Estimated by a model fitted to DFT

With ML-DFT-HSE06, we obtain for Hf-site Ba adjacent to O-site P in monoclinic HfO2 a pairing energy (Ba_{Hf}²⁻ + P_{O}³⁺ ⇌ (Ba_{Hf}-P_{O})⁺, positive = bound) of 2.91 eV.

Calculations on interstitial B adjacent to the Cu interstitial in h-BN (space group P6_3/mmc, #194) with ML-estimated DFT-HSE06 yield a pairing energy (B_{i}⁺ + Cu_{i}⁺ ⇌ (B_{i}-Cu_{i})²⁺, positive = bound) of -0.7 eV.